Estimated by a model fitted to DFT

* zinc-blende InP, Ta substituting for In next to a single P vacancy: ML-predicted HSE06 (remark: shallow levels aren't counted) energy of the 0/-1 transition below the conduction band bottom 0.05 eV
* crystalline InGaZnO4, with Ga and Zn ordered in rows, substitutional Be on the In site and Na at a site normally held by Zn on neighbouring sites: surrogate HSE06 (remark: shallow levels aren't counted) charge transition level (-1/-2) below the conduction band minimum 1.62 eV